# Values estimated by a neural network (not first-principles results)

CdMnTe3 (space group R-3) was studied in ML-r²SCAN+rVV10 (remark: without LO-TO splitting), where its maximum zone-center phonon frequency (no LO-TO splitting) equals 195 cm-1.
Within ML-r²SCAN, ScZr7LuN10 (space group P4mm) (remark: without LO-TO splitting) is found to have a maximum zone-center phonon frequency (no LO-TO splitting) of 622 cm-1.
Within ML-r²SCAN, C22H46N6S2 (space group P-1) (remark: without LO-TO splitting) is found to have a maximum zone-center phonon frequency (no LO-TO splitting) of 3200 cm-1.
Sm2CuAgO4 (space group P-6m2) was studied in ML-r²SCAN (remark: without LO-TO splitting), where its maximum zone-center phonon frequency (no LO-TO splitting) equals 686 cm-1.
bromine pentafluoride (BrF5) (space group P-1) was studied in ML-r²SCAN (remark: without LO-TO splitting), where its maximum zone-center phonon frequency (no LO-TO splitting) equals 679 cm-1.
Within ML-r²SCAN, Al7C3As3 (space group P6_3mc) (remark: without LO-TO splitting) is found to have a maximum zone-center phonon frequency (no LO-TO splitting) of 702 cm-1.
Within ML-r²SCAN+rVV10, Cs6SiI5N11 (space group Pmn2_1) (remark: without LO-TO splitting) is found to have a maximum zone-center phonon frequency (no LO-TO splitting) of 2016 cm-1.
ZnBi2O4 (space group P4/ncc) was studied in ML-r²SCAN (remark: without LO-TO splitting), where its maximum zone-center phonon frequency (no LO-TO splitting) equals 634 cm-1.
RbAs5 (space group Pnma) was studied in ML-r²SCAN (remark: without LO-TO splitting), where its maximum zone-center phonon frequency (no LO-TO splitting) equals 279 cm-1.
HfBeB4 (space group Cmmm) was studied in ML-r²SCAN (remark: without LO-TO splitting), where its maximum zone-center phonon frequency (no LO-TO splitting) equals 1061 cm-1.
Within ML-r²SCAN, Cd4TeSeS2 (space group P4) (remark: without LO-TO splitting) is found to have a maximum zone-center phonon frequency (no LO-TO splitting) of 270 cm-1.
NpYK2Te4 (space group P2/m) was studied in ML-r²SCAN+rVV10 (remark: without LO-TO splitting), where its maximum zone-center phonon frequency (no LO-TO splitting) equals 166 cm-1.
Within ML-r²SCAN, Hf2BaO5 (space group P6_3mc) (remark: without LO-TO splitting) is found to have a maximum zone-center phonon frequency (no LO-TO splitting) of 788 cm-1.
MoFeLaCaO6 (space group P2_1) was studied in ML-r²SCAN+U (remark: without LO-TO splitting), where its maximum zone-center phonon frequency (no LO-TO splitting) equals 733 cm-1.
Sc2Ca5O9 (space group P-4m2) was studied in ML-r²SCAN (remark: without LO-TO splitting), where its maximum zone-center phonon frequency (no LO-TO splitting) equals 764 cm-1.
LiAlSe2 (space group C2/c) was studied in ML-r²SCAN (remark: without LO-TO splitting), where its maximum zone-center phonon frequency (no LO-TO splitting) equals 420 cm-1.
Within ML-r²SCAN+rVV10, BiLa2BaKS6 (space group Cmcm) (remark: without LO-TO splitting) is found to have a maximum zone-center phonon frequency (no LO-TO splitting) of 301 cm-1.
Within ML-r²SCAN, SiRu3 (space group R-3m) (remark: without LO-TO splitting) is found to have a maximum zone-center phonon frequency (no LO-TO splitting) of 335 cm-1.
Within ML-r²SCAN0, ZnMg2Si2O7 (space group P-42_1m) (remark: without LO-TO splitting) is found to have a maximum zone-center phonon frequency (no LO-TO splitting) of 1085 cm-1.
Within ML-r²SCAN, SnNpK2S4 (space group P2/m) (remark: without LO-TO splitting) is found to have a maximum zone-center phonon frequency (no LO-TO splitting) of 283 cm-1.
In2SiS (space group I-42d) was studied in ML-r²SCAN+rVV10 (remark: without LO-TO splitting), where its maximum zone-center phonon frequency (no LO-TO splitting) equals 366 cm-1.
C5H9GdN2O8 (space group C2221) was studied in ML-HSE06 (remark: without LO-TO splitting), where its maximum zone-center phonon frequency (no LO-TO splitting) equals 3572 cm-1.
Y6C3TeS2 (space group C2/m) was studied in ML-r²SCAN (remark: without LO-TO splitting), where its maximum zone-center phonon frequency (no LO-TO splitting) equals 494 cm-1.
Na4OCl2 (space group I4/mmm) was studied in ML-r²SCAN (remark: without LO-TO splitting), where its maximum zone-center phonon frequency (no LO-TO splitting) equals 425 cm-1.
Within ML-r²SCAN, ScAgCs2F6 (space group Fm-3m) (remark: without LO-TO splitting) is found to have a maximum zone-center phonon frequency (no LO-TO splitting) of 524 cm-1.
Within ML-r²SCAN+rVV10, C2H12F6N2O6Zn2U2 (space group P-1) (remark: without LO-TO splitting) is found to have a maximum zone-center phonon frequency (no LO-TO splitting) of 3562 cm-1.
Mg2Li2Ge4O11 (space group P-1) was studied in ML-r²SCAN (remark: without LO-TO splitting), where its maximum zone-center phonon frequency (no LO-TO splitting) equals 909 cm-1.
AlLa4N5 (space group Cmc2_1) was studied in ML-r²SCAN (remark: without LO-TO splitting), where its maximum zone-center phonon frequency (no LO-TO splitting) equals 669 cm-1.
Within ML-r²SCAN, Sb4O7 (space group P-1) (remark: without LO-TO splitting) is found to have a maximum zone-center phonon frequency (no LO-TO splitting) of 793 cm-1.
Within ML-r²SCAN, SnGe8S12 (space group P312) (remark: without LO-TO splitting) is found to have a maximum zone-center phonon frequency (no LO-TO splitting) of 382 cm-1.
Within ML-r²SCAN+rVV10, SnCa4As4 (space group P2_1) (remark: without LO-TO splitting) is found to have a maximum zone-center phonon frequency (no LO-TO splitting) of 254 cm-1.
ZnPtAl2O6 (space group R-3) was studied in ML-r²SCAN (remark: without LO-TO splitting), where its maximum zone-center phonon frequency (no LO-TO splitting) equals 734 cm-1.